A fitted model's guesses:

## BaRbSiAs₄HO₁₄ (P1̄)
ML-r²SCAN results
electron effective mass: 0.55 m_e

## CeLi₂Cl₆ (P3̄1c)
ML-r2SCAN+rVV10 results
electron effective mass: 48 m_e

## MgMo₃Ge₄O₁₄ (P2₁/c)
ML-r2SCAN+U results
electron effective mass: 3.3 m_e

## PaLi₂KS₄ (P2/m)
ML-r²SCAN results
electron effective mass: 9.2 m_e

## CeNaP₂O₇ (Pnma)
ML-r2SCAN+U results
electron effective mass: 48 m_e

## InMnCl₆ (C2)
ML-r2SCAN+U+rVV10 results
electron effective mass: 3.1 m_e

## V₂Sr₁₂Cl₆O₁₁F₈ (P1̄)
ML-r²SCAN results
electron effective mass: 22.9 m_e

## NbRb₃H₈ (Cm)
ML-r²SCAN results
electron effective mass: 1.74 m_e